Machine-learning estimates, not calculations

When a TaN(10-10) (P-6m2)/Mo2N(001) stack is calculated with estimated r²SCAN+rVV10, the work of separation is 4.34 J/m². When an AlP(111)A/Li2Te(111) stack is calculated with estimated r²SCAN+rVV10, the work of separation is 0.74 J/m². When a Cd(0001)/ZrS(001) stack is calculated with estimated r²SCAN+rVV10, the work of separation is 0.6 J/m². When Fm-3m ScAs(100) on P-4m2 Si3Ge(110) [diamond structure (100)] is calculated with estimated r²SCAN+rVV10 (remark: this method failed a lab check: work of separation), the work of separation is 1.62 J/m². When a LaH2(110)/NbAs(103) stack is calculated with estimated r²SCAN+rVV10, the work of separation is 1.56 J/m². When Fm-3m NaF(100) on P4/nmm AgLaOS(001) is calculated with estimated r²SCAN+rVV10, the work of separation is 0.46 J/m². When a TbZn(111)/FeSi(110) stack is calculated with estimated r²SCAN+rVV10 (remark: this method failed a lab check: work of separation), the work of separation is 3.41 J/m². When a Zn(0001) coating on Ni2B(112) (CuAl2 structure) is calculated with estimated r²SCAN+rVV10 (remark: this method has passed no lab check, and failed one on pairs that react), the work of separation is 3.11 J/m².